* MnAlAg₄SbS₆ [Cm], (130) surface plane: ML-r²SCAN+rVV10 ionization energy 5.51 eV
* interface between copper(001) and zinc metatitanate (0001) (ilmenite type): ML-r²SCAN+rVV10 with HSE06 band edges Ec − EF at the interface 1.83 eV